These calculated values have been blurred a little, so none is exact

approximate HSE06 gives the O_i defect and the Si_La substitutional defect on neighbouring sites in hexagonal La2O3 a (+2/+1) level measured from the valence band maximum of 1.07 eV.
approximate HSE06 predicts that a complex of a Sc_Hf substitution and Ta in place of one Hf atom in HfO2 [Pca21] (remark: some electrons of Sc_Hf–Ta_Hf(-4) may be the host's own) has a transition level above valence band (-2/-4) of 5.8 eV.
approximate HSE06 predicts that the Al_Ga-Ca_Ga complex in β-Ga2O3 has a position of the +1/0 level above the VBM of 0.83 eV.
approximate HSE06 predicts that the Si-on-C substitution paired with Al occupying one Si site at nearest-neighbour distance in 4H-SiC [P63mc] (remark: Al_Si–Si_C(+4) may not be converged) has a +4/+1 level, VBM-referenced of 0.1 eV.
approximate HSE06 gives a Cl_O substitution paired with substitutional Zn on the Al sublattice in α-Al2O3 a position of the +1/0 level above the VBM of 1.15 eV.
approximate HSE06 predicts that the Nb_Mo-V_Mo pair in molybdenite (MoS2) [P63/mmc] has a transition level above valence band (0/-1) of 0.31 eV.
approximate HSE06 gives a nitrogen atom occupying a silicon site beside an Au_Si substitution in silicon a 0/-1 charge-state transition energy above the VBM of 0.66 eV.
approximate HSE06 gives substitutional Mg on the Si site next to a single Mg atom replacing Si in β-Si3N4 (remark: the host may rearrange around Mg_Si–Mg_Si(0); the host may rearrange around Mg_Si–Mg_Si(-1)) a 0/-1 ionization level above the VBM of 1.15 eV.
approximate HSE06 predicts that Mo on In's site next to interstitial O in bixbyite In2O3 [Ia-3] has a thermodynamic charge transition level (+3/+1) from the valence band of 1.15 eV.
approximate HSE06 predicts that C occupying one O site and a single Al atom replacing Si on neighbouring sites in α-quartz SiO2 (remark: Al_Si–C_O(0) has rearranged away from the named sites; Al_Si–C_O(-1) is lower with its parts further apart) has a E(0/-1) − E_VBM of 4.27 eV.
approximate HSE06 gives a vacant B site immediately neighbouring Mg substituting for B in h-BN [P63/mmc] (remark: Mg_B–v_B(-3) may not be converged; Mg_B–v_B(-4) may not be converged; Mg_B–v_B can rearrange into a lower defect) a -3/-4 level relative to the VBM of 4.74 eV.
approximate HSE06 predicts that a B atom occupying an Al site paired with a Zr_Al substitution in wurtzite AlN has a 0/-1 thermodynamic level (from VBM) of 4.84 eV.
approximate HSE06 predicts that a complex of an empty Zn lattice site and a single W atom replacing In at nearest-neighbour separation in InGaZnO4 [P2/m] (an ordered alloy) has a transition level above valence band (+2/+1) of 0.4 eV.
approximate HSE06 predicts that the B_Ga-V_Ga complex in cubic GaAs (remark: B_Ga–v_Ga can rearrange into a lower defect) has an energy of the -2/-3 transition above the valence band top of 1.03 eV.
approximate HSE06 gives the 1NN complex of one N atom in place of a host Ge atom with substitutional Si on the Ge site in diamond-cubic Ge [Fd-3m] a (0/-1) level measured from the valence band maximum of 0.16 eV.
approximate HSE06 gives a H_i interstitial beside substitutional Y on the Hf sublattice in hafnon, HfSiO4 an energy of the 0/-2 transition above the valence band top of 5.24 eV.